Compound & Symmetry & Method & Estimated onset above band gap [eV] \\
\hline
monoclinic Ga3FeHg4O8 & No. 12 & ML-r2SCAN shifted to the HSE06 gap & 0.68 \\